Estimates from a network trained on simulations for possibly hypothetical materials.

ML-HSE06 gives the point defect Al_{Zn} in monoclinic Na2Zn3F8 (space group #12) (remark: further charges may be stable) a (+1/0) defect level below the bottom of the conduction band of 0.8 eV.
ML-r2SCAN+rVV10 with HSE06 band edges predicts that the point defect C_{Sb} in orthorhombic SbOF (space group #62) (remark: further charges may be stable) has a (+1/0) defect level below the bottom of the conduction band of 3.0 eV.